Output of a DFT surrogate for materials that may not exist (not simulated directly):

We ran ML-DFT-r2SCAN on Bi₂CuTaO₆ in No. 14 and found that its hole mass is 3.5 m₀. When single-layer MoSSe (S side down) in contact with Sn(101) is calculated with ML-r2SCAN+rVV10, the unrelaxed interfacial cleavage energy is 0.41 J/m2. When Al(001) on a C40-structured NbSi₂(0001) substrate is calculated with ML-r2SCAN+rVV10 (remark: this method failed a lab check), the work of interfacial separation per unit area is 3.01 J/m2. When the Ba₀.₅Sr₀.₅TiO₃/SrZrO₃ heterojunction, coherently strained to (001)-oriented Sr₀.₅Pb₀.₅HfO₃ is calculated with an ML model of a dielectric-dependent hybrid+SOC (remark: this method failed a lab check), the CBM of SrZrO₃ relative to Ba₀.₅Sr₀.₅TiO₃ is 1.88 eV. We ran an ML model of the study of adsorption in HSE06 (starting from r2SCAN's structures) on the (010) face of Sc₅Rh in No. 65 and found that its CO adsorption energy (HSE06) is -3.73 eV. When a vacancy on the O sublattice in PbTiO₄ in No. 14 is calculated with ML-r2SCAN with HSE06 band edges (remark: further charges may be stable), the (0/1-) charge transition level above the VBM is 2.11 eV. We ran ML-DFT-HSE06 on NiNb₂O₆ in No. 150 and found that its electronic part of the relative permittivity (εel) is 5.45. When Cs₂MnO₃ in No. 63 is calculated with ML-DFT-HSE06, the estimated bandgap is 2.64 eV. When PtCo in contact with HfO₂ is calculated with ML-DFT-r2SCAN (remark: a learned potential made the glass), the work of separation with slabs frozen at the interface geometry is 1.81 J/m2. We ran an ML model of a learned potential on germanium-arsenic-antimony-tellurium-selenium glass (12 at.% Ge, 26 at.% As, 26 at.% Sb, 17 at.% Te and 19 at.% Se) and found that its mass density (ρ) is 5.29 g/cm3. We ran ML-r2SCAN+U on MnAlGeO₅ in No. 58 and found that its electron band mass is 3.9 m₀. When gallium-germanium-tellurium glass (8 at.% Ga, 34 at.% Ge and 58 at.% Te) is calculated with ML-r2SCAN+D3 (remark: a learned potential made the glass), the formation energy per atom is -0.01 eV/atom.